Machine-learning estimates, not calculations

ML-predicted HSE06 predicts that a Be atom occupying a Si site next to Li on the Si site in β-Si3N4 (remark: shallow levels aren't counted) has a -4/-5 thermodynamic level (from VBM) of 3.7 eV.